Calculated results with some random noise added

According to approximate HSE06, interstitially diffusing Co carrying total charge +3 in rutile SnO2 (remark: At the highest saddle the closed shell isn't the lowest electronic state; If the spin changes on the way, to 2 unpaired electrons, the barrier in r2SCAN could be as low as 1.11 eV; If the spin changes on the way, to 2 unpaired electrons, the barrier in HSE06 could be as low as 0.92 eV; If the spin changes on the way, to 4 unpaired electrons, the barrier in r2SCAN in the smaller cell could be as low as 1.18 eV) has a diffusion barrier (along [0 0 1]) of 2.44 eV.
According to approximate HSE06, O migration by the vacancy mechanism in SiC (F-43m) (3C, on Si's site, paired with a vacancy of Si, charge 0, unpaired electrons: 2) (remark: The search reached its limit of time before it had tried every likely hop, so a lower path is likelier than usual; In r2SCAN the search met a form with two or more host atoms on other elements' sites, 4.7 eV under the path's top; The r2SCAN search in 128 sites also met a path whose top is at only about 6.1 eV; If the spin changes on the way, to 0 unpaired electrons, the barrier in r2SCAN could be as low as 4.90 eV, or lower if opposite spins part; If the spin changes on the way, to 0 unpaired electrons, the barrier in HSE06 could be as low as 5.23 eV, or lower if opposite spins part; In r2SCAN, in the smaller cell, this record's own spin lies at only 5.03 eV at the highest saddle of the path with 0 unpaired electrons) has an energy barrier for diffusion (excluding formation) (in all three dimensions) of 6.45 eV.